LiGaB₄C₄ in C2/m by ML-r2SCAN => Young's modulus E 234 GPa
Li₂MnGeBr₆ in P1 by ML-r²SCAN+rVV10 shifted to the HSE06 gap => ideal solar conversion efficiency of a 0.5 micron thick PV cell without phonon-assisted absorption 0.4 %
MgY₂O₄ in Pnma by ML-HSEsol => average volume per atom 13.7 Å^3/atom
Immm Sr2PdO3(001) on Im-3m Ta(110) by ML-r²SCAN+rVV10 => shortest nearest-neighbour distance across the interface 2.00 Å
SrPN4 in P-1 by ML-r²SCAN+rVV10 and r²SCAN => polaron effective mass m_p* (holes) 5.1 m0
CoAl₂Te₄ in I4̄ by ML-r2SCAN => predicted direct gap E_g^dir 1.12 eV
Zr6Ni5Co in C2/m by ML-r2SCAN => ρλ product along the best axis 16.2 ×10⁻¹⁶ Ω m²
CoInW₂O₈ in C2/c by ML-r2SCAN => gap to the next-higher conduction band 0.08 eV
LaZn₅Al₇ in Imm2 by ML-r2SCAN => mean sound velocity v_m 2.73 km s⁻¹
Cs₂TiF₆ in Fm3̄m by ML-r2SCAN => predicted direct band gap deformation potential ∂E_g,dir/∂ln V -0.25 eV
ZrCuAl in P3m1 by ML-r2SCAN => interband ε_2 at 3 eV 12.4
Pb6ScO7Cl in C2/m by ML-r²SCAN+rVV10 shifted to the HSE06 gap => ideal solar conversion efficiency of a 0.5 micron thick PV cell without phonon-assisted absorption 3.5 %
La3InS6 in Cmc21, at 300 K by ML-r2SCAN => C_V/V 1.43 MJ/(m³ K)
Ba₂ScAl₂Ge₂ in Immm by ML-r2SCAN => interband ε_2 at 1 eV 14.9
Al₇Zn₁₄Ir₃ in F4̄3m by ML-r2SCAN => charge-current spin polarization P_j 17 %
Zr₂Ru₅ScSi₂ in P4/mbm by ML-r2SCAN => Fermi-level density of states 0.375 per eV per atom
Dy₃NiAlS₇ in I4/mmm, 300 K by ML-r2SCAN => percent 4-phonon contribution to τ⁻¹ of heat-carrying phonons 7.5
BaHf₂F₁₀ in C2/c by ML-r2SCAN => elastic tensor component C13 30 GPa
Pt₂ZnB₂ in I4/mmm by ML-r2SCAN => longitudinal sound velocity v_L 4.78 km s⁻¹
Ba₃Mg₂ZrTi₄Rh₂ in R3m by ML-r2SCAN => ratio of absorption cross-section to particle volume for a small sphere suspended in water at wavelengths of 700 to 1350 nm 5.89 μm²/μm³
B₂RhAu in I4/mmm by ML-r2SCAN => bare conduction-electron plasma energy E_p 4.22 eV
Ca₃C₃Se in P1, 300 K by ML-r2SCAN => lattice thermal diffusivity α_L 1.65 mm²/s
FeIr3Ge in C2/c by ML-r2SCAN => spin polarisation P(E_F) -7 %
SrCoSnO₄ in P1̄ by ML-r²SCAN+U => predicted V(dE_g/dV) -3.21 eV